# ML estimates for known or invented materials

1. orthorhombic IrMnY [Imma, no. 74]: ML-r2SCAN meta-GGA interband ε_2 at 1 eV 36.1
2. Mg2Cd5In5 [Amm2]: ML-r2SCAN meta-GGA interband ε_2 at 1 eV 73
3. Ru2Sb3 [P63/mmc]: ML-r2SCAN meta-GGA interband ε_2 at 1 eV 25.3
4. tetragonal Ga3Sb2Se [I4/mmm, no. 139]: ML-r2SCAN meta-GGA interband ε_2 at 1 eV 11.8